Properties predicted by machine learning for possibly hypothetical materials (not calculations).

formula	space group	system	method	remark	result
In0.8125Al0.1875As0.5Sb0.5/InxGa1−xAs (x = 0.625) interface on a (001) InAs substrate	-	-	ML-HSE06 + spin-orbit coupling	this method failed a lab check	hole barrier from the first layer into the second 0.25 eV
tetragonal potassium tetrachloropalladate(II) (100) on top of rhombohedral gallium oxide (0001)	-	-	ML-r²SCAN+rVV10 with HSE06 band edges	-	valence offset (film less substrate) 0.28 eV
UFe2Al10(100) surface	Cmcm	-	ML-RPBE	-	adsorption energy of N by RPBE -1.30 eV
cubic niobium-tin (100)/stannite-type silver zinc tin sulfide (001) junction	-	-	ML-r²SCAN+rVV10	this method failed a lab check	work of separation 2.81 J/m²
BaLa4Bi4	Immm	(010) surface	ML-DFT (r2SCAN)	-	surface energy 0.51 J/m2
hexagonal magnesium (10-11) contact on orthorhombic ZrGeTe4 (010)	-	-	ML-r²SCAN+rVV10 with HSE06 band edges	this method failed a lab check	electron barrier 0.30 eV
ditantalum boride on top of AlGaSb2 (110)	-	-	ML-r²SCAN with HSE06 band edges	this method failed a lab check	electron barrier 0.32 eV
melt-quenched amorphous Al0.77Si0.13P0.1O1.665	-	-	ML-r²SCAN with HSE06's shift	a learned potential made the glass; this method failed a lab check	estimated Tauc gap 6.05 eV
ZrTiO4	I4_1/a	titanium-on-zirconium antisite defect	ML-r²SCAN with HSE06 band edges	further charges may be stable	transition level above valence band (0/-1) 3.65 eV
sodium tantalate/strontium titanate interface on a (001) KTa0.75Sb0.25O3 substrate	-	-	an ML model of a dielectric-dependent hybrid + spin-orbit coupling	this method failed a lab check	hole barrier from the first layer into the second -0.40 eV
high-temperature monoclinic BiPO4	-	substitutional tin on the bismuth site, in the growth that favours it most	ML-r²SCAN with HSE06 band edges	further charges may be stable	formation energy with Fermi level in mid gap 1.17 eV
In0.25Ga0.75As0.625P0.375/GaAs1−xPx (x = 0.5) interface on a (001) GaAs substrate	-	-	ML-HSE06 + spin-orbit coupling	this method failed a lab check	electron barrier from the first layer into the second 0.30 eV
melt-quenched amorphous Hf0.4Al0.34Si0.14Y0.12O1.77	-	-	ML-r²SCAN with HSE06's shift	a learned potential made the glass; this method failed a lab check	estimated Tauc gap 5.84 eV
Be2MgSe3	Cc	-	ML-r²SCAN+rVV10	-	shear modulus 35.1 GPa
NbVO5	Cc	at 300 K	ML-r²SCAN+U	-	isotopically pure lattice thermal conductivity 2.92 W/(m K)
SrIn2Se4	Fddd	substitutional lithium on the strontium site	ML-r²SCAN+rVV10 with HSE06 band edges	further charges may be stable	transition level above valence band (0/-1) 0.46 eV